Surrogate-model predictions

According to ML-r2SCAN, interstitial vanadium diffusion in polar orthorhombic hafnium(IV) oxide [Pca21, #29] (+3 charge state) has a migration barrier of 2.47 eV. According to ML-HSE06, Ag on the Si sublattice as a nearest neighbour of Be on the Si sublattice in diamond cubic Si [Fd-3m] has a Fermi-level-dependent binding energy at mid-gap of 1.12 eV. According to surrogate HSE, interstitial Na next to interstitial vanadium (V, which isn't a vacancy) in ZnTe [F-43m] (remark: shallow levels aren't counted) has a (2+/+) double donor level above the valence band of 1.44 eV. At the surrogate HSE06 level, a complex of a K_Ga substitution and O substituting for N in wurtzite GaN (remark: shallow levels aren't counted) shows a transition level above valence band (0/-1) of 0.95 eV. According to surrogate HSE06, Sr on Zr's site next to interstitial Mn in monoclinic ZrO2 has a fixed-charge binding energy for Sr_Zr(-2) + Mn_i(+2) → Sr_Zr–Mn_i(0) of 1.21 eV. According to ML-estimated HSE06, Sr on Si's site next to a vacancy of Si in quartz (SiO2) [P3221] has a charge-neutral pair binding energy of 4.63 eV. At the surrogate HSE06 level, B on Ga's site next to interstitial Cu in β-Ga2O3 shows a binding energy of the +3 complex of 0.49 eV. According to surrogate HSE06, Ta migration by the vacancy mechanism in SiC [P63mc] (4H, on C's site, paired with a vacancy of C, charge 0) has a rate-limiting migration barrier of 4.45 eV. According to ML-predicted HSE06, the Cd_In-Zn_In complex in bixbyite In2O3 [Ia-3] has a binding energy evaluated at mid-gap of -0.09 eV. According to ML-HSE06, the 1NN complex of substitutional Sn on the In site with B on the In sublattice in InGaZnO4 [P2/m] (an ordered alloy) (remark: shallow levels aren't counted) has a +2/+1 transition level relative to the CBM (downward) of 2.92 eV. At the estimated HSE06 level, the S_O-Zn_Al complex in α-Al2O3 (remark: shallow levels aren't counted) shows a thermodynamic charge transition level (+1/0) from the valence band of 2.07 eV. According to ML-predicted HSE06, the nearest-neighbour pair of Mn substituting for Ga and a single Zr atom replacing Ga in zinc-blende GaP [F-43m] (remark: shallow levels aren't counted) has a ε(+1/0) above the valence band maximum of 0.29 eV. At the ML-predicted HSE06 level, Na at an interstitial site in the first coordination shell of the Fe-on-Zn substitution in wurtzite ZnO shows a binding energy (positive if they attract) (Fe_Zn(+1) + Na_i(+1) → Fe_Zn–Na_i(+2)) of -0.49 eV. According to ML-predicted HSE06, a complex of a single B atom replacing Si and interstitial Mn at nearest-neighbour separation in SiGe, ordered as zinc blende (the real alloy is random) (remark: shallow levels aren't counted) has a ε(+1/0) above the valence band maximum of 0.57 eV. According to surrogate HSE06, Ge on C's site next to Mo on C's site in cubic diamond (C) (remark: shallow levels aren't counted) has a charge transition level (+1/0) below the conduction band minimum of 2.08 eV. At the surrogate HSE06 level, the nearest-neighbour pair of Na occupying one B site and the N_i defect in hexagonal BN (remark: shallow levels aren't counted) shows a ε(+1/0) referenced to the valence band edge of 1.37 eV. According to surrogate HSE06, substitutional O on the Y sublattice next to interstitial Fe in bixbyite Y2O3 (remark: shallow levels aren't counted) has a transition level above valence band (-3/-4) of 5.27 eV. According to ML-estimated HSE06, a V_W vacancy beside F substituting for Se in bulk 2H-WSe2 has a binding energy of the pair in charge state -1 of 2.29 eV. At the surrogate HSE06 level, the Cl_Te-N_Te pair in zinc-blende CdTe shows a binding energy of the pair in charge state 0 of 0.34 eV. At the ML-HSE06 level, Si substituting for Ge adjacent to the Se_Ge substitutional defect in diamond-cubic Ge shows a binding energy (positive if they attract) (between neutral defects) of 0 eV. At the ML-estimated HSE06 level, Mg on the Zr site beside La in place of one Zr atom in zircon-type ZrSiO4 shows a stabilization energy of the pair in La_Zr(-1) + Mg_Zr(-2) → La_Zr–Mg_Zr(-3) of -0.47 eV. At the surrogate HSE06 level, the nearest-neighbour pair of N on the S sublattice and substitutional Hf on the Mo site in molybdenite (MoS2) [P63/mmc] (remark: shallow levels aren't counted) shows a -2/-3 charge-state transition energy above the VBM of 1.32 eV. At the estimated HSE06 level, the F_O-Re_Hf complex in HfZrO4 [Pc] (an ordered alloy) (remark: shallow levels aren't counted) shows a ε(-2/-4) referenced to the valence band edge of 5.28 eV. According to ML-estimated HSE06, the V_Cu defect directly beside N at an interstitial site in cuprite Cu2O (remark: shallow levels aren't counted) has a +2/+1 charge-state transition energy above the VBM of 0.38 eV.